Surrogate-model predictions

At the ML-estimated HSE06 level, the Hf_Sn-Te_O complex in litharge-type SnO (remark: shallow levels aren't counted) shows a E(+1/0) − E_VBM of 0.15 eV.
According to ML-estimated HSE06, Al on Ga's site next to La on Ga's site in hexagonal GaN (remark: shallow levels aren't counted) has a thermodynamic charge transition level (+1/0) from the valence band of 0.22 eV.
At the ML-estimated HSE06 level, As in place of one Si atom next to Mo substituting for C in 4H-SiC (P63mc) shows a binding energy (positive if they attract) (As_Si(+1) + Mo_C(-1) + e⁻ → As_Si–Mo_C(-1)) of 1.37 eV.
According to ML-HSE06, the Ba_Hf-Te_O complex in monoclinic HfO2 (P21/c) (remark: shallow levels aren't counted) has a distance of the 0/-2 level below the conduction band of 2.96 eV.
At the ML-predicted HSE06 level, H on Ge's site next to a vacancy of Ge in germanium shows a reaction energy gain for H_Ge(-3) + v_Ge(0) + h⁺ → H_Ge–v_Ge(-2) of 0.76 eV.
At the estimated r2SCAN level, interstitial chromium diffusion in BN (P63/mmc) (hexagonal, charge +1) shows a migration barrier of 0.28 eV.
At the ML-HSE06 level, the first-neighbour pair formed by substitutional As on the N site and one Y atom in place of a host Si atom in beta-Si3N4 (P63/m) shows a binding energy for all-neutral constituents of 1.37 eV.
At the ML-predicted HSE06 level, B on Cd's site next to Mn on Cd's site in zinc-blende CdTe shows a binding energy (attraction positive) for B_Cd(+1) + Mn_Cd(0) → B_Cd–Mn_Cd(+1) of 0.12 eV.
At the ML-estimated HSE06 level, Fe on Mg's site next to Ti on Mg's site in rock-salt MgO shows a pair binding energy (Fe_Mg(0) + Ti_Mg(0) → Fe_Mg–Ti_Mg(0)) of 0.28 eV.
At the ML-predicted HSE06 level, a nearest-neighbor pair of Re on the Al site and La substituting for Al in α-Al2O3 shows a binding energy of the +2 complex of 0.35 eV.
According to ML-estimated HSE06, an empty O lattice site immediately neighbouring the V_O defect in monoclinic ZrO2 (P21/c) has a binding energy (positive if they attract) (v_O(0) + v_O(+1) → v_O–v_O(+1)) of 0.2 eV.
According to ML-predicted HSE06, Br on S's site next to Cd on Zn's site in zinc-blende ZnS has a binding energy of the complex formed via Br_S(+1) + Cd_Zn(0) → Br_S–Cd_Zn(+1) of 0.14 eV.